Rough figures, taken from calculations and perturbed at random.

The valence-band edge of GaAs above that of Ge that approximate DFT (r2SCAN) assigns to the interface of GaAs on Ge(001) is about -0.59 eV.
We report the approximate hybrid DFT (HSE06) valence-band edge of Ge above that of Si for the interface of Ge on Si(110) as 1.0 eV.
Approximate hybrid DFT (HSE06) puts the valence-band edge of In₀.₅Al₀.₅As above that of InP for the interface of In0.5Al0.5As on InP(001) at 0.17 eV.
The table lists the approximate hybrid DFT (HSE06) valence-band edge of Si₀.₅Ge₀.₅ above that of Si for the Si₀.₅Ge₀.₅/Si(001) heterointerface (remark: the alloy is an ordered stand-in) as 0.3 eV.
Approximate DFT (r2SCAN) | the interface of Si0.5Ge0.5 on Ge(001) (remark: the alloy is an ordered stand-in) | valence-band edge of Si₀.₅Ge₀.₅ above that of Ge | about -0.1 eV
This section concerns the interface of In0.25Ga0.75N on GaN(0001), whose valence-band edge of In₀.₂₅Ga₀.₇₅N above that of GaN in approximate hybrid DFT (HSE06) is about 0.4 eV.
At the approximate DFT (r2SCAN) level, the valence-band edge of In₀.₅Al₀.₅As above that of InP for the In₀.₅Al₀.₅As/InP(001) interface is 0.09 eV.
Note on the interface of Si on Si0.75Ge0.25(001) (remark: the alloy is an ordered stand-in): valence-band edge of Si above that of Si₀.₇₅Ge₀.₂₅ with approximate hybrid DFT (HSE06) is about -0.3 eV.
The approximate DFT (r2SCAN) valence-band edge of Si₀.₅Ge₀.₅ above that of Si for the Si₀.₅Ge₀.₅/Si(111) heterointerface (remark: the alloy is an ordered stand-in) is about 0.6 eV.
For the valence-band edge of Ge above that of Si for the junction formed by a layer of Ge on (001)-oriented Si, the approximate DFT (r2SCAN) value is about 0.88 eV.
